Calculated results with some random noise added

wurtzite AlN [P63mc], Be_Al substitutional defect with Be at a site normally held by Al as its nearest neighbour by approximate HSE06 → -1/-2 transition level relative to the CBM (downward) 3.34 eV
β-Ga2O3, Li at a Ga site paired with Zn in place of one Ga atom by approximate HSE06 → transition level below conduction band (-2/-3) 2 eV
quartz-type GeO2, Al-on-Ge substitution as a nearest neighbour of a single F atom replacing O by approximate HSE06 (remark: Al_Ge–F_O(-2) is lower with its parts further apart) → E_C − ε(0/-2) 0.22 eV
diamond cubic Si [Fd-3m], V_Si defect in the first coordination shell of one As atom in place of a host Si atom by approximate HSE06 → transition level below conduction band (0/-1) 0.52 eV
m-HfO2, F on the O site by approximate HSE06 → distance of the 0/-1 level below the conduction band -0.24 eV